Estimates from a network trained on simulations for known or invented materials

| compound | space group | method | energy of formation [eV per atom] |
|---|---|---|---|
| C$_{5}$H$_{8}$O$_{7}$P$_{2}$S$_{2}$ | Fmm2 | ML-r2SCAN+rVV10 | -0.86 |
| TlSeBr | Pnnm | ML-r2SCAN meta-GGA | -0.57 |
| Ga$_{9}$La$_{8}$Ca$_{4}$Si$_{3}$ | P4/mmm | ML-r2SCAN meta-GGA | -0.64 |
| WMgSrCaO$_{6}$ | F-43m | ML-HSE06 hybrid DFT | -2.76 |
| Pa$_{3}$AgO$_{8}$ | P-3m1 | ML-r2SCAN+rVV10 | -3.43 |
| ZnGa2HfS6 | P-1 | ML-r2SCAN+rVV10 | -1.10 |
| Al$_{7}$Zr$_{2}$Sr$_{6}$Si$_{5}$ | Amm2 | ML-r2SCAN meta-GGA | -0.43 |
| Rh$_{3}$LiK$_{4}$O$_{8}$ | R-3m | ML-r2SCAN meta-GGA | -1.37 |
| In$_{5}$As$_{3}$Se$_{3}$ | P222$_{1}$ | ML-r2SCAN+rVV10 | -0.48 |
| Pt$_{7}$Sn$_{3}$Zn$_{2}$O$_{21}$ | P4mm | ML-r2SCAN+rVV10 | -1.07 |
| C$_{12}$H$_{11}$IN$_{2}$S | Cc | ML-r2SCAN+rVV10 | 0.01 |
| AlAgPd$_{2}$ | P4/nmm | ML-r2SCAN meta-GGA | -0.56 |
| InSb$_{3}$ | Cmcm | ML-r2SCAN+rVV10 | 0.03 |
| RhGdCd$_{3}$O$_{6}$ | R-3c | ML-r2SCAN meta-GGA | -1.73 |
| USr$_{2}$KO$_{5}$ | Immm | ML-r2SCAN+U | -3.15 |
| NiN$_{2}$O$_{6}$ | P-1 | ML-r2SCAN+U+rVV10 | -0.55 |